Estimated by a model fitted to DFT

estimated r2SCAN+rVV10 gives face-centered cubic Al(100)/tetragonal Ni₃P(110) a work of separation per unit area of 2.86 J/m².

estimated r2SCAN+rVV10 gives cubic HoTl(100)/tetragonal TiAl(101) a work of separation per unit area of 2.75 J/m².

estimated r2SCAN+rVV10 gives cubic ScPt(111)/hexagonal Zr₅Ge₃(0001) a work of separation per unit area of 3.74 J/m².

estimated r2SCAN+rVV10 predicts that tetragonal Cu₂CdSiTe₄(001)/orthorhombic In₄Se₃(010) has a work of separation per unit area of 0.23 J/m².

estimated r2SCAN+rVV10 predicts that P-Ti₃AlC(110)/cubic GaSb(100) (remark: this method failed a lab check: work of separation) has a work of separation per unit area of 3.26 J/m².

estimated r2SCAN+rVV10 predicts that P63/mmc Ru(0001) on Fm-3m Ca(110) has a work of separation per unit area of 2.54 J/m².

estimated r2SCAN+rVV10 predicts that cementite-type Cr₃C(001)/cubic Si(100) (remark: this method failed a lab check: work of separation) has a work of separation per unit area of 3.88 J/m².

estimated r2SCAN+rVV10 gives face-centered cubic Rh(111)/tetragonal SnO₂(110) (remark: this method failed a lab check: work of separation) a work of separation per unit area of 1.77 J/m².

estimated r2SCAN+rVV10 gives Fd-3m YIr2(100) on Pm-3m TiIr3(110) a work of separation per unit area of 4.42 J/m².

estimated r2SCAN+rVV10 predicts that the Sr(001)–ReB₂(11−20) interface (remark: this method has passed no lab check, and failed one on pairs that react) has an interface separation energy of 2.33 J/m².

estimated r2SCAN+rVV10 gives tetragonal MgSiAs₂(100)/zircon-type ThSiO₄(110) a work of separation per unit area of 1.2 J/m².

estimated r2SCAN+rVV10 predicts that cubic SrCl₂(111)/cubic HfPdSn(110) has a work of separation per unit area of 0.78 J/m².

estimated r2SCAN+rVV10 predicts that Pm-3m TiRe(100) on P-43m Cu3NbS4(100) (remark: this method failed a lab check: work of separation) has a work of separation per unit area of 2.22 J/m².

estimated r2SCAN+rVV10 predicts that hexagonal Ti₃Se₄(10-10)/cubic MgRh₂O₄(110) (remark: this method failed a lab check: work of separation) has a work of separation per unit area of 2.93 J/m².

estimated r2SCAN+rVV10 gives tetragonal TaAs(103)/tetragonal CuInSe₂(101) (remark: this method failed a lab check: work of separation) a work of separation per unit area of 0.88 J/m².

estimated r2SCAN+rVV10 predicts that the Mg(0001)–Ti₂N(110) interface (remark: this method has passed no lab check, and failed one on pairs that react) has an interface separation energy of 2.2 J/m².

estimated r2SCAN+rVV10 predicts that cubic Mg₂Sn(111)/cubic InP(100) has a work of separation per unit area of 1.13 J/m².

estimated r2SCAN+rVV10 gives cubic Laves phase PrMg₂(110)/orthorhombic PtGe₂(101) a work of separation per unit area of 2.75 J/m².

estimated r2SCAN+rVV10 predicts that hexagonal BaNiO₃(11-20)/orthorhombic Li₂PdO₂(001) has a work of separation per unit area of 0.81 J/m².

estimated r2SCAN+rVV10 gives hexagonal NdGa₂(0001)/Td-TaIrTe₄(001) a work of separation per unit area of 1.52 J/m².

estimated r2SCAN+rVV10 predicts that Cu3Au(111) on SiO2(101) (α-cristobalite structure) (remark: this method failed a lab check: a work of adhesion's change between two substrates) has an interface separation energy of 0.3 J/m².

estimated r2SCAN+rVV10 gives the Nb(110)–Ca-terminated CaZrO₃(010) interface (remark: this method failed a lab check: a work of adhesion's change between two substrates) an interface separation energy of 1.44 J/m².

estimated r2SCAN+rVV10 gives P63/mcm Nb5N6(0001) on P42/mnm RuO2(101) a work of separation per unit area of 3.2 J/m².

estimated r2SCAN+rVV10 predicts that fcc Cu(110)/cubic BaO(100) (remark: this method failed a lab check: work of separation) has a work of separation per unit area of 0.95 J/m².

estimated r2SCAN+rVV10 gives monoclinic Pt₅Se₄(001)/trigonal BiPO₄(10-10) (remark: this method failed a lab check: work of separation) a work of separation per unit area of 0.46 J/m².

estimated r2SCAN+rVV10 gives cubic LaH₂(111)/fcc Cu(100) a work of separation per unit area of 1.96 J/m².

estimated r2SCAN+rVV10 gives cubic Sc₃InN(100)/hexagonal PtSn(10-11) a work of separation per unit area of 3.35 J/m².

estimated r2SCAN+rVV10 predicts that the Cd(0001)–C49-structured TiSi₂(001) interface (remark: this method has passed no lab check, and failed one on pairs that react) has an interface separation energy of 1.29 J/m².

estimated r2SCAN+rVV10 predicts that hexagonal WC(11-20)/orthorhombic PdGe(011) has a work of separation per unit area of 2.64 J/m².

estimated r2SCAN+rVV10 gives face-centered cubic Pt(110)/rhombohedral Bi(0001) a work of separation per unit area of 2.48 J/m².

estimated r2SCAN+rVV10 predicts that cubic ZrRu(111)/hexagonal Hf₅Si₃(0001) has a work of separation per unit area of 5.41 J/m².

estimated r2SCAN+rVV10 predicts that monoclinic Nb₂Se(001)/tetragonal Nb₄N₅(001) has a work of separation per unit area of 1.36 J/m².